Cd2SeTe [I-42d] by ML-DD-r²SCANH with spin-orbit coupling -> estimated band gap 1.51 eV
Ra4Sb2Se [I-42d] by ML-G0W0 with spin-orbit coupling -> estimated band gap 1.62 eV
KRbSc2O4 [P4mm] by ML-HSE06 -> estimated band gap 5.02 eV
K7SrGd2B15O30 [P2_1] by ML-HSE06 -> estimated band gap 6.31 eV
Rb2AgNpS4 [P2/m] by ML-HSE06 -> estimated band gap 0.65 eV
C10H2Ag4O8 [P21/c] by ML-HSE06 -> estimated band gap 3.03 eV
BiAl5N6 [P3m1] by ML-DD-r²SCANH with spin-orbit coupling -> estimated band gap 1.68 eV
PbSbO(PO4) [Imm2] by an ML model of an optimally tuned hybrid with spin-orbit coupling -> estimated band gap 4.85 eV
tricobalt diphosphide [Ibam] by ML-HSE06 -> estimated band gap 0.00 eV
orthorhombic yttrium nickelate by ML-GW (G₀W₀@HSE06) -> estimated band gap 0.94 eV
AgRhI4 [P2/m] by ML-HSE06 -> estimated band gap 1.16 eV
ZrVNb4 [P2/m] by ML-HSE06 -> estimated band gap 0.00 eV
HfW4O12 [P2_1/c] by ML-HSE06 -> estimated band gap 0.53 eV
Ra7SrGa2Te14O46 [P2_1] by ML-DD-r²SCANH with spin-orbit coupling -> estimated band gap 4.34 eV
In2Cu2AsPd12Pt [Pm] by ML-HSE06 -> estimated band gap 0.00 eV
SrBeH4 [P4_2/nmc] by ML-HSE06 -> estimated band gap 4.40 eV
Cs2AgTaSe4 [P21] by ML-DD-RSH-CAM with spin-orbit coupling -> estimated band gap 3.83 eV
IrN3Te8 [C2/m] by ML-HSE06 -> estimated band gap 0.12 eV
HgRuCl6 [C2/c] by ML-HSE06 -> estimated band gap 1.86 eV
SiV2Se4 [P-1] by ML-HSE06 -> estimated band gap 1.16 eV
MgNiP2O7 [P1] by ML-HSE06 -> estimated band gap 5.46 eV
Ca2InSb5O10 [Pma2] by ML-HSE06 -> estimated band gap 2.09 eV
Nd2ZrSe5 [Pnma] by an ML model of an optimally tuned hybrid with spin-orbit coupling (remark: 4f levels left out) -> estimated band gap 1.53 eV
Ba3Li3Te8 [Amm2] by ML-HSE06 -> estimated band gap 0.00 eV
Mg2NF [R-3m] by ML-HSE06 -> estimated band gap 3.47 eV
Y9ScNb4Se6S11 [Pmmn] by ML-HSE06 -> estimated band gap 0.70 eV
ErScIO2F [P-1] by ML-HSE06 (remark: 4f levels left out) -> estimated band gap 3.69 eV
NaTl2LuF6 [P6_3/m] by ML-HSE06 -> estimated band gap 5.36 eV
Ba3Sr6Mg2Sb7 [P1] by ML-HSE06 -> estimated band gap 0.29 eV
CaMgZnCd4Se7 [P21/c] by ML-GW (G₀W₀@r²SCAN) -> estimated band gap 2.55 eV
Ba2PdZn [Amm2] by ML-HSE06 -> estimated band gap 0.00 eV
AgBiGe2Se4 [Cm] by ML-HSE06+D3 -> estimated band gap 0.66 eV